Machine-learning estimates, not calculations

2H-molybdenum disulphide (P63/mmc), Mo vacancy next to N on the S site by surrogate HSE06 (remark: shallow levels aren't counted) → (2−/3−) defect level below the bottom of the conduction band 0.17 eV
HfSiO4 (I41/amd), Re on Si's site next to Y on Hf's site by estimated HSE06 (remark: shallow levels aren't counted) → (1+/0) defect level below the bottom of the conduction band 4.12 eV
4H-silicon carbide, interstitial Ni atom next to an interstitial Cu atom by ML-HSE06 (remark: shallow levels aren't counted) → (1+/0) defect level below the bottom of the conduction band 0.76 eV
HZO (Pc), P on the Zr site next to Al on the Hf site, ordered alloy by surrogate HSE06 (remark: shallow levels aren't counted) → (2+/1+) defect level below the bottom of the conduction band 4.99 eV
ferroelectric orthorhombic hafnia, Sr on the Hf site next to Cu on the Hf site by surrogate HSE06 (remark: shallow levels aren't counted) → (4−/5−) defect level below the bottom of the conduction band 2.74 eV
w-aluminum nitride, Ge on the Al site next to C on the Al site by ML-HSE06 (remark: shallow levels aren't counted) → (1+/0) defect level below the bottom of the conduction band 2.07 eV
alpha-quartz silicon dioxide, Te on the O site next to C on the Si site by ML-predicted HSE06 (remark: shallow levels aren't counted) → (2+/1+) defect level below the bottom of the conduction band 6.3 eV
hexagonal lanthana, Sc on the La site next to C on the O site by estimated HSE06 (remark: shallow levels aren't counted) → (6+/4+) defect level below the bottom of the conduction band 2.86 eV
carbon (Fd-3m), interstitial N atom next to Ga at a substitutional site by estimated HSE06 (remark: shallow levels aren't counted) → (1+/0) defect level below the bottom of the conduction band 4.69 eV
beta-silicon nitride (P63/m), interstitial Na atom next to Ta on the Si site by surrogate HSE06 (remark: shallow levels aren't counted) → (0/1−) defect level below the bottom of the conduction band 1.14 eV
c-boron nitride, B vacancy next to Mo on the B site by surrogate HSE06 (remark: shallow levels aren't counted) → (1−/2−) defect level below the bottom of the conduction band 2.11 eV